Within ML-r²SCAN+rVV10, Y5Sc5Se19 [P21] is found to have an average electron effective mass of 0.44 mₑ.